# A fitted model's guesses for known or invented materials (not simulated directly)

hexagonal V$_2$AlC (0001) deposited on cubic NaBr (100), lattice match 2; ML-r2SCAN+rVV10 (remark: this method failed a lab check); ideal work of separation (W$_{sep}$): 0.60 J/m²
tetragonal Rb$_2$HgO$_2$ (001) deposited on orthorhombic RuP$_2$ (010); ML-r2SCAN+rVV10 (remark: this method failed a lab check); ideal work of separation (W$_{sep}$): 0.31 J/m²
monoclinic TaAs$_2$ (100) deposited on orthorhombic LaYO$_3$ (100), lattice match 2; ML-r2SCAN+rVV10 (remark: this method failed a lab check); ideal work of separation (W$_{sep}$): 1.51 J/m²
body-centered cubic Na (100) deposited on orthorhombic AlInN$_2$ (010) [wurtzite (10-10)]; ML-r2SCAN+rVV10 (remark: this method failed a lab check); ideal work of separation (W$_{sep}$): 1.31 J/m²
tetragonal Ti$_5$Si$_4$ (001) deposited on rhombohedral NaTmS$_2$ (0001); ML-r2SCAN+rVV10 (remark: this method failed a lab check); ideal work of separation (W$_{sep}$): 1.00 J/m²
cubic InSb (110) deposited on cubic pyrochlore Ca$_2$Nb$_2$O$_7$ (110); ML-r2SCAN+rVV10 (remark: this method failed a lab check); ideal work of separation (W$_{sep}$): 0.33 J/m²
rhombohedral CaGa$_2$As$_2$ (10$\bar{1}$4) deposited on cubic NaBr (100); ML-r2SCAN+rVV10 (remark: this method failed a lab check); ideal work of separation (W$_{sep}$): 0.40 J/m²
P4132 Ta3Al2C(100) on P3221 GeO2(01-11); ML-r2SCAN+rVV10 (remark: this method failed a lab check); ideal work of separation (W$_{sep}$): 3.15 J/m²
Pm-3m TiRu(100) on F-43m CuI(110); ML-r2SCAN+rVV10 (remark: this method failed a lab check); ideal work of separation (W$_{sep}$): 2.06 J/m²
hexagonal Zr$_3$Al$_3$C$_5$ (0001) deposited on rhombohedral LaAlO$_3$ (0001); ML-r2SCAN+rVV10 (remark: this method failed a lab check); ideal work of separation (W$_{sep}$): 1.70 J/m²
orthorhombic SrHfO$_3$ (001) deposited on monoclinic Ba$_2$ZnO$_3$ (001); ML-r2SCAN+rVV10 (remark: this method failed a lab check); ideal work of separation (W$_{sep}$): 1.70 J/m²
hexagonal Nb$_2$AlC (0001) deposited on tetragonal BaO$_2$ (001); ML-r2SCAN+rVV10 (remark: this method failed a lab check); ideal work of separation (W$_{sep}$): 5.81 J/m²
bct In (110) deposited on orthorhombic Bi$_2$TeO$_5$ (100); ML-r2SCAN+rVV10 (remark: this method failed a lab check); ideal work of separation (W$_{sep}$): 0.43 J/m²
Cmc21 WP2(021) on Fm-3m YSb(100); ML-r2SCAN+rVV10 (remark: this method failed a lab check); ideal work of separation (W$_{sep}$): 1.17 J/m²
I41/a HfGeO4(112) on P63/mmc ScAl3C3(0001); ML-r2SCAN+rVV10 (remark: this method failed a lab check); ideal work of separation (W$_{sep}$): 2.35 J/m²
orthorhombic ScGe (001) deposited on cubic HfPdSn (110); ML-r2SCAN+rVV10 (remark: this method failed a lab check); ideal work of separation (W$_{sep}$): 2.43 J/m²
I4/mmm Ba2ZnN2(001) on F-43m BeSe(100); ML-r2SCAN+rVV10 (remark: this method failed a lab check); ideal work of separation (W$_{sep}$): 1.56 J/m²
cubic SrCl$_2$ (111) deposited on tetragonal HgCdTe$_2$ (100) [zincblende (110)]; ML-r2SCAN+rVV10 (remark: this method failed a lab check); ideal work of separation (W$_{sep}$): 0.21 J/m²
Pnma Ni2Si(001) on F-43m ZnS(110); ML-r2SCAN+rVV10 (remark: this method failed a lab check); ideal work of separation (W$_{sep}$): 1.38 J/m²
tetragonal Rb$_2$HgO$_2$ (101) deposited on monoclinic As$_2$Te$_3$ (001); ML-r2SCAN+rVV10 (remark: this method failed a lab check); ideal work of separation (W$_{sep}$): 0.36 J/m²
Pnma CuSbS2(001) on F-43m GaAs(110), fit 2; ML-r2SCAN+rVV10 (remark: this method failed a lab check); ideal work of separation (W$_{sep}$): 0.49 J/m²
Fd-3m ZnGa2O4(100) on R-3m NaN3(01-12); ML-r2SCAN+rVV10 (remark: this method failed a lab check); ideal work of separation (W$_{sep}$): 0.91 J/m²
tetragonal Rb$_2$HgO$_2$ (001) deposited on orthorhombic Ca$_3$GeO (121); ML-r2SCAN+rVV10 (remark: this method failed a lab check); ideal work of separation (W$_{sep}$): 0.83 J/m²
trigonal MgBr$_2$ (0001) deposited on cubic LaAlO$_3$ (110), lattice match 2; ML-r2SCAN+rVV10 (remark: this method failed a lab check); ideal work of separation (W$_{sep}$): 0.26 J/m²